a (010)-oriented SnO surface in Pca21 (from the bulk band edges) was studied in ML-r2SCAN+rVV10, where its electron affinity equals 3.14 eV.
a (0001)-oriented 1:2 ordered perovskite Nb2CaBa3O9 surface (from the bulk band edges) was studied in ML-r2SCAN meta-GGA, where its electron affinity equals -0.25 eV.